MgZn3Se4 (P-43m), Ce on Zn's site by ML-HSE06 (remark: further charges may be stable) → (0/-) defect level above the top of the valence band 3.01 eV
orthorhombic Mg2NbN3 (Cmc2_1, No. 36), Mg-on-Nb antisite defect (Mg_Nb) by ML-r2SCAN with HSE06 band edges (remark: further charges may be stable) → (0/-) defect level above the top of the valence band 1.69 eV
tetragonal Ga2TeS2 (I4_1md, No. 109), S vacancy defect (Vac_S) by ML-DD-RSH-CAM (remark: further charges may be stable) → (0/-) defect level above the top of the valence band 2.38 eV
orthorhombic Mg3WN4 (Pmn2_1, No. 31), Mg-site Co (Co_Mg) by ML-r2SCAN with HSE06 band edges (remark: further charges may be stable) → (0/-) defect level above the top of the valence band 3.86 eV
orthorhombic Ba3AlF9 (Pnma, No. 62), Al-site Rh (Rh_Al) by ML-HSE06 (remark: further charges may be stable) → (0/-) defect level above the top of the valence band 5.25 eV
SnAgEr3S7 (P63), erbium antisite on the tin site by ML-r2SCAN with HSE06 band edges (remark: further charges may be stable; 4f levels left out) → (0/-) defect level above the top of the valence band 0.42 eV
orthorhombic Ti4Sn11MoO32 (Fmmm, No. 69), Ti-on-O antisite defect (Ti_O) by ML-r2SCAN with HSE06 band edges (remark: further charges may be stable) → (0/-) defect level above the top of the valence band 2.06 eV
rhombohedral CdGa4As4S (R3m, No. 160), As-site Sn (Sn_As) by ML-r2SCAN with HSE06 band edges (remark: further charges may be stable) → (0/-) defect level above the top of the valence band 0.27 eV